A fitted model's guesses for known or invented materials (not calculations).

ML-DFT (r2SCAN) run on Ag3Te2 (P-421m), neutral Te vacancy, Te-rich finished: defect formation enthalpy ΔHf = 0.98 eV